LaLuO3/LaAlO3 heterojunction on a (001) BaSnO3 substrate / an ML model of a dielectric-dependent hybrid + spin-orbit coupling (remark: this method failed a lab check) / valence band offset of LaLuO3 with respect to LaAlO3 0.1 eV
SrTiO3/AgSbO3 on Sr0.5Pb0.5HfO3(001) / an ML model of a dielectric-dependent hybrid + spin-orbit coupling (remark: this method failed a lab check) / valence band offset of SrTiO3 with respect to AgSbO3 -0.2 eV
β-Ga1.75Al0.25O3/β-Ga2O3 heterojunction on a (010) β-Al1.25Ga0.75O3 substrate / an ML model of a dielectric-dependent hybrid + spin-orbit coupling (remark: this method failed a lab check) / valence band offset of β-Al0.25Ga1.75O3 with respect to β-Ga2O3 0.0 eV
β-Ga2O3/β-Ga0.5Al1.5O3 heterojunction on a (−201) β-Ga2O3 substrate / an ML model of a dielectric-dependent hybrid + spin-orbit coupling (remark: this method failed a lab check) / valence band offset of β-Ga2O3 with respect to β-Al1.5Ga0.5O3 0.4 eV
BaSnO3/NaNb0.5Ta0.5O3 heterojunction on a (001) NaTa0.75Nb0.25O3 substrate / an ML model of a dielectric-dependent hybrid + spin-orbit coupling (remark: this method failed a lab check) / valence band offset of BaSnO3 with respect to NaTa0.5Nb0.5O3 -0.3 eV
Ag0.5K0.5TaO3/SrZrO3 heterojunction on a (001) KTaO3 substrate / an ML model of a dielectric-dependent hybrid + spin-orbit coupling (remark: this method failed a lab check) / valence band offset of K0.5Ag0.5TaO3 with respect to SrZrO3 0.6 eV
Na0.5K0.5NbO3/Y0.5La0.5ScO3 heterojunction on a (001) SrTiO3 substrate / an ML model of a dielectric-dependent hybrid + spin-orbit coupling (remark: this method failed a lab check) / valence band offset of K0.5Na0.5NbO3 with respect to La0.5Y0.5ScO3 -0.1 eV
BaTi0.25Hf0.75O3/LaScO3 heterojunction on a (001) PbSn0.75Ti0.25O3 substrate / an ML model of a dielectric-dependent hybrid + spin-orbit coupling (remark: this method failed a lab check) / valence band offset of BaHf0.75Ti0.25O3 with respect to LaScO3 -0.2 eV
NaTa0.5Sb0.5O3/SrTiO3 on SrSnO3(001) / an ML model of a dielectric-dependent hybrid + spin-orbit coupling (remark: this method failed a lab check) / valence band offset of NaTa0.5Sb0.5O3 with respect to SrTiO3 -0.7 eV
NaNbO3/BiGaO3 heterojunction on a (001) LSAT substrate / an ML model of a dielectric-dependent hybrid + spin-orbit coupling (remark: this method failed a lab check) / valence band offset of NaNbO3 with respect to BiGaO3 -1.1 eV
Pb0.5Ca0.5HfO3/LaLu0.5In0.5O3 heterojunction on a (001) AgNbO3 substrate / an ML model of a dielectric-dependent hybrid + spin-orbit coupling (remark: this method failed a lab check) / valence band offset of Ca0.5Pb0.5HfO3 with respect to LaIn0.5Lu0.5O3 0.7 eV
SrHf0.25Zr0.75O3/PbSnO3 heterojunction on a (001) KTaO3 substrate / an ML model of a dielectric-dependent hybrid + spin-orbit coupling (remark: this method failed a lab check) / valence band offset of SrZr0.75Hf0.25O3 with respect to PbSnO3 -1.0 eV
LaAl0.75Lu0.25O3/LaAlO3 on SrTiO3(001) / an ML model of a dielectric-dependent hybrid + spin-orbit coupling (remark: this method failed a lab check) / valence band offset of LaAl0.75Lu0.25O3 with respect to LaAlO3 0.2 eV
KNb0.25Ta0.75O3/KNbO3 heterojunction on a (001) KNbO3 substrate / an ML model of a dielectric-dependent hybrid + spin-orbit coupling (remark: this method failed a lab check) / valence band offset of KTa0.75Nb0.25O3 with respect to KNbO3 -0.1 eV
LaScO3/KTaO3 on Ba0.5Ca0.5TiO3(001) / an ML model of a dielectric-dependent hybrid + spin-orbit coupling (remark: this method failed a lab check) / valence band offset of LaScO3 with respect to KTaO3 0.3 eV
LaSc0.25Bi0.75O3/Ag0.5Na0.5TaO3 heterojunction on a (001) NaTa0.25Sb0.75O3 substrate / an ML model of a dielectric-dependent hybrid + spin-orbit coupling (remark: this method failed a lab check) / valence band offset of LaBi0.75Sc0.25O3 with respect to Na0.5Ag0.5TaO3 0.4 eV
NaTa0.25Nb0.75O3/CaSnO3 on YScO3(001) / an ML model of a dielectric-dependent hybrid + spin-orbit coupling (remark: this method failed a lab check) / valence band offset of NaTa0.25Nb0.75O3 with respect to CaSnO3 0.8 eV
KTaO3/LaAlO3 heterojunction on a (001) SrTiO3 substrate / an ML model of a dielectric-dependent hybrid + spin-orbit coupling (remark: this method failed a lab check) / valence band offset of KTaO3 with respect to LaAlO3 -0.2 eV
LaY0.5Sc0.5O3/LaScO3 heterojunction on a (001) NdScO3 substrate / an ML model of a dielectric-dependent hybrid + spin-orbit coupling (remark: this method failed a lab check) / valence band offset of LaSc0.5Y0.5O3 with respect to LaScO3 0.0 eV
β-In0.5Al1.5O3/β-Ga0.5Al1.5O3 heterojunction on a (−201) β-AlIn0.25Ga0.75O3 substrate / an ML model of a dielectric-dependent hybrid + spin-orbit coupling (remark: this method failed a lab check) / valence band offset of β-Al1.5In0.5O3 with respect to β-Al1.5Ga0.5O3 0.4 eV
KNb0.25Ta0.75O3/La0.5Bi0.5Lu0.5Y0.5O3 heterojunction on a (001) KNbO3 substrate / an ML model of a dielectric-dependent hybrid + spin-orbit coupling (remark: this method failed a lab check) / valence band offset of KTa0.75Nb0.25O3 with respect to La0.5Bi0.5Lu0.5Y0.5O3 -1.1 eV
β-Al1.25In0.25Ga0.5O3/β-Al0.25Ga1.75O3 on β-Al2O3(010) / an ML model of a dielectric-dependent hybrid + spin-orbit coupling (remark: this method failed a lab check) / valence band offset of β-Al1.25In0.25Ga0.5O3 with respect to β-Al0.25Ga1.75O3 -0.1 eV
La0.5Y0.5Sc0.75Lu0.25O3/BiY0.75Al0.25O3 heterojunction on a (001) AgTaO3 substrate / an ML model of a dielectric-dependent hybrid + spin-orbit coupling (remark: this method failed a lab check) / valence band offset of La0.5Y0.5Sc0.75Lu0.25O3 with respect to BiAl0.25Y0.75O3 -0.8 eV
β-Al0.75In0.5Ga0.75O3/β-Ga2O3 on β-Al1.5In0.25Ga0.25O3(001) / an ML model of a dielectric-dependent hybrid + spin-orbit coupling (remark: this method failed a lab check) / valence band offset of β-Al0.75In0.5Ga0.75O3 with respect to β-Ga2O3 0.2 eV